| formula | space group | method | remark | result |
|---|---|---|---|---|
| Sc₆ZnSe₂S₃ | P1̄ | ML-r2SCAN | - | predicted band gap 0.00 eV |
| InₓGa₁₋ₓAs (x = 0.1875)/AlP heterojunction on a (001) InP substrate | - | ML-HSE06+SOC | this method failed a lab check | conduction band discontinuity ΔEc (positive if higher in the second layer) 0.16 eV |